Note: every value here is a machine-learned estimate of the named method's result; none was calculated or measured. Some random noise has been added.

The ML-estimated r2SCAN number for the interfacial segregation energy (energy at the preferred interface site, taking the semiconductor interior as zero) of Ru (hcp) on Si(111) with the Se-on-Si substitution at the interface (remark: an idealized interface) is -1.80 eV.
Result for substitutional Mg on the Si site at the buried interface of Er3Si5-covered Si(110) (remark: an idealized interface), ML-estimated r2SCAN level, interface segregation energy: about -3.27 eV.
Density functional theory with ML-estimated r2SCAN puts the energy of segregation (dopant at the optimal interface site minus dopant in the semiconductor) for a single Cu interstitial where Cr (bcc) meets SiGe(001) (remark: an idealized interface) at about -1.71 eV.
Checked the ML-estimated r2SCAN segregation energy per atom (most stable interface position minus a position inside the semiconductor) for a substitutional Zn atom located at the Si(110)/HfN (rock salt) boundary (remark: an idealized interface) and got -1.1 eV.
What does ML-estimated r2SCAN give for the interface segregation energy (lowest-energy interface site minus semiconductor bulk site) of one Ti atom in an interstitial position at the junction of TiAl3 (D022) and Si(111) (remark: an idealized interface)? about -1.7 eV.
Turning to As at a site normally held by Si at the interface of Si(001) with an overlayer of NbGe2 (remark: an idealized interface), the ML-estimated r2SCAN segregation energy amounts to -0.83 eV.
At the ML-estimated r2SCAN level, the interfacial segregation energy (energy at the preferred interface site, taking the semiconductor interior as zero) for a substitutional P atom at the plane of contact between amorphous La0.9Ga0.1O1.5 and SiGe(001) (remark: an idealized interface; a learned potential made the glass) is about -0.4 eV.
Method: ML-estimated r2SCAN; property: best-site segregation energy; structure: Fe at an interstitial site at the Cr3Si/Si(001) interface (remark: an idealized interface); value: -3.1 eV.
We consider the N interstitial at the interface of V3B2 on Si(111) (remark: an idealized interface), for which the ML-estimated r2SCAN solute segregation energy (energy with the dopant at its preferred interface site less that with it in the semiconductor) is -1.82 eV.
In this work, the dopant segregation energy (positive if the dopant prefers the semiconductor interior to every interface site) for the Au interstitial at the buried interface of TiAl-covered SiGe(110) (remark: an idealized interface) at the ML-estimated r2SCAN level is about -2.2 eV.
In ML-estimated r2SCAN, the best-site segregation energy (interface minus semiconductor interior) associated with Zn at an interstitial site at the buried interface of Ti2Pd (relaxed from COD 1522585)-covered Ge(110) (remark: an idealized interface) is -2.8 eV.
The bulk-to-interface transfer energy (dopant energy at the best interface site minus that in the semiconductor) for the Mn_i defect located at the Si(110)/V3Si boundary (remark: an idealized interface), according to ML-estimated r2SCAN, is -2.2 eV.
If ML-estimated r2SCAN is used for the P-on-Si substitution at the amorphous HfTiO4/Si(001) interface (remark: an idealized interface; a learned potential made the glass), the resulting interfacial segregation energy (energy at the preferred interface site, taking the semiconductor interior as zero) is about -0.3 eV.
Estimated best-site segregation energy (interface minus semiconductor interior) for interstitial C placed at the amorphous SiO2-on-SiGe3(001) interface (remark: an idealized interface; a learned potential made the glass) (ML-estimated r2SCAN): -0.7 eV.
Within ML-estimated r2SCAN, the segregation energy per dopant atom for interstitial Cl at the boundary between Si(001) and a film of Y2C (remark: an idealized interface) comes to -7.0 eV.
